Estimated by a model fitted to DFT

## Ta2C(0001) [P-3m1] on a Sb2Te2Se(0001) [R-3m] substrate
estimated r2SCAN+rVV10 results
remark: this method failed a lab check: work of separation
work of separation: 2.5 J/m2

## Rh(110) [Fm-3m] on a ZnS(100) [F-43m] substrate
estimated r2SCAN+rVV10 results
remark: this method failed a lab check: work of separation
work of separation: 2.2 J/m2